A fitted model's guesses for materials that may not exist (not calculations).

FeC4PH12Br4(311) (space group F-43m, #216), from the bulk band edges | ML-HSE06 | ionization energy: 7.1 eV